BaInIrO6 (P6_3mc) / ML-DFT-r2SCAN / Debye sound velocity vD 2.27 km s⁻¹
Sc6Mg5Ga (Cmmm) / ML-DFT-r2SCAN / Debye sound velocity vD 3.83 km s⁻¹